formula  symmetry  theory  low-frequency dielectric constant
orthorhombic ZnH₁₃C₁₄NClO₄  Imm2  ML-r²SCAN  3.91
tetragonal Mn₄B₆O₁₃  I4₁/a  ML-r2SCAN+U and HSE06  10.2
monoclinic YScSe₃  P2₁/m  ML-r2SCAN and r2SCAN+rVV10  16.5
rhombohedral NaPF₆  R3̄  ML-r²SCAN  4.04
CuHPO3·2H2O  P212121  ML-r²SCAN  5.88
rhombohedral LiSr₃Be₃(SmO₃)₃F₄  R3m  ML-r²SCAN  17.0
orthorhombic KBeAsO₄  Pna2₁  ML-r²SCAN  6.6
ScCu2O2  P-1  ML-r²SCAN  18.4
monoclinic TeH₄NaPO₃F·H₂O  Pc  ML-r2SCAN and r2SCAN+rVV10  6.13
monoclinic LiAl₄Co₇H₂O₁₈  P2₁/m  ML-r²SCAN  9.9
monoclinic Ba₂NiNb₂O₈  C2/c  ML-r2SCAN+U and HSE06  16.9
monoclinic K₂BaCd₂O₄  C2/m  ML-r2SCAN+U and HSE06  10.6
monoclinic Zn₂MgTeO₆  C2/c  ML-r2SCAN+U and HSE06  9.2
tetragonal ordered LiGa₀.₅Al₀.₅Te₂  I4̄  ML-r²SCAN  8.5
ZnGeAsP  Cc  ML-r²SCAN  13.3
SrSbAsO6  P1  ML-r²SCAN  9.4